CoGa₃/AlGaSb₂(110) Schottky contact by ML-r2SCAN meta-GGA => interfacial energy per unit area (γ_int) 0.82 J/m2
RhAs on AlP(001) by ML-r2SCAN meta-GGA => interfacial energy per unit area (γ_int) 0.76 J/m2
ErSi/AlGaSb₂(110) Schottky contact by ML-r2SCAN meta-GGA => interfacial energy per unit area (γ_int) 0.34 J/m2
NbS/SiGe(110) Schottky contact by ML-r2SCAN meta-GGA => interfacial energy per unit area (γ_int) 0.53 J/m2
Ti₂Ga/ZnTe(001) Schottky contact by ML-r2SCAN meta-GGA => interfacial energy per unit area (γ_int) 0.62 J/m2
YRh₅/Ge(111) Schottky contact by ML-r2SCAN meta-GGA => interfacial energy per unit area (γ_int) -1.58 J/m2
Fe₃Si/BeTe(001) Schottky contact by ML-r2SCAN meta-GGA => interfacial energy per unit area (γ_int) 2.27 J/m2
Ni₃Al/β-Ga₂O₃(100) Schottky contact by ML-r2SCAN meta-GGA => interfacial energy per unit area (γ_int) 0.44 J/m2